A fitted model's guesses

When GdO$_{6}$RhSr$_{3}$ (R-3c, #167) is calculated with ML-HSE06, the ε$_{∞}$ is 4.16.
When Ca$_{47}$O$_{16}$Sn$_{16}$V (I4/mmm, #139) is calculated with ML-r2SCAN, the electronic contribution to the dielectric constant from r2SCAN is 10.2.
When O$_{3}$Y (Cmcm, #63) is calculated with ML-r2SCAN and PBEsol, the ε$_{∞}$ is 7.55.
When SrAu2SiTe4 (I222) is calculated with ML-r2SCAN, the ε$_{∞}$ is 8.7.
We ran ML-r2SCAN on Al$_{3}$N$_{20}$Sc$_{9}$W$_{4}$ (Pnma, #62) and found that its ε$_{∞}$ is 7.18.
When orthorhombic lutetium(III) fluoride is calculated with ML-HSE06, the ε$_{∞}$ is 2.50.
When Ba4Ca2Mn2IrO13 (P21/c) is calculated with ML-HSE06, the ε$_{∞}$ is 4.95.
We ran ML-HSE06 on O$_{16}$Sb$_{2}$Sc$_{3}$Ti$_{2}$V (Cmcm, #63) and found that its ε$_{∞}$ is 4.73.
When Cd2SiS4 (I-4) is calculated with ML-HSE06, the ε$_{∞}$ is 5.09.
When BaK$_{3}$Sb$_{4}$YZr (P1, #1) is calculated with ML-r2SCAN, the electronic contribution to the dielectric constant from r2SCAN is 7.34.
We ran ML-r2SCAN on AlO$_{8}$Sr$_{4}$Ta (P2$_{1}$/c, #14) and found that its ε$_{∞}$ is 3.62.
When AlO$_{3}$Tl (P2$_{1}$2$_{1}$2$_{1}$, #19) is calculated with ML-r2SCAN, the electronic contribution to the dielectric constant from r2SCAN is 4.55.
We ran ML-HSE06 on H$_{2}$ILaO$_{2}$ (P2$_{1}$/m, #11) and found that its ε$_{∞}$ is 3.81.
When C$_{7}$Ga$_{2}$N$_{2}$Si$_{7}$ (P3m1, #156) is calculated with ML-r2SCAN, the electronic contribution to the dielectric constant from r2SCAN is 6.39.
We ran ML-HSE06 on Sc17O21N3 (P1) and found that its ε$_{∞}$ is 4.31.
We ran ML-HSE06 on AgO$_{6}$TeV (P-31c, #163) and found that its ε$_{∞}$ is 5.86.
When Cs$_{6}$Mn$_{2}$S$_{4}$SnTe$_{15}$ (Pnma, #62) is calculated with ML-HSE06, the ε$_{∞}$ is 6.99.
We ran ML-r2SCAN on AuPt$_{2}$Sb$_{2}$Sc$_{3}$Si (Imm2, #44) and found that its ε$_{∞}$ is 17.0.
We ran ML-HSE06 on MnNi$_{2}$O$_{4}$ (Cmmm, #65) and found that its ε$_{∞}$ is 5.22.
We ran ML-HSE06, on the structure from r2SCAN+rVV10 on Be$_{2}$CdHgSe$_{4}$ (I-4, #82) and found that its ε$_{∞}$ (HSE06) is 6.65.
We ran ML-HSE06, on the structure from r2SCAN+rVV10 on As$_{4}$Bi$_{4}$O$_{11}$S (P-1, #2) and found that its ε$_{∞}$ (HSE06) is 5.23.
We ran ML-r2SCAN on PtO$_{2}$ (platinic oxide) (C2/m, #12) and found that its ε$_{∞}$ is 8.4.
We ran ML-r2SCAN on LiN$_{4}$WYZn (P2$_{1}$/c, #14) and found that its electronic contribution to the dielectric constant from r2SCAN is 5.75.
When BeMg$_{4}$O$_{31}$Si$_{13}$ (P2$_{1}$2$_{1}$2, #18) is calculated with ML-r2SCAN, the electronic contribution to the dielectric constant from r2SCAN is 2.23.
We ran ML-HSE06 on H$_{2}$K$_{3}$N$_{5}$O$_{14}$ (P1, #1) and found that its ε$_{∞}$ is 2.12.
We ran ML-r2SCAN on Nb$_{3}$O$_{9}$Y (C2/c, #15) and found that its ε$_{∞}$ is 3.45.
When Mn5Nb2O12 (C2/m) is calculated with ML-HSE06, the ε$_{∞}$ is 5.33.
When Na$_{3}$Se$_{4}$V (Pna2$_{1}$, #33) is calculated with ML-r2SCAN and r2SCAN+rVV10, the ε$_{∞}$ is 5.37.
When Be3Si2HgGe2P8 (C2/c) is calculated with ML-HSEsol, the ε$_{∞}$ is 10.0.
When As$_{2}$CdK$_{6}$Se (R-3m, #166) is calculated with ML-r2SCAN, the electronic contribution to the dielectric constant from r2SCAN is 4.34.
We ran ML-HSE06 on O$_{8}$Sc$_{2}$WZr (I-4, #82) and found that its ε$_{∞}$ is 4.70.
When C13H11Cl2NO4 (P-1) is calculated with ML-HSE06, the ε$_{∞}$ is 2.88.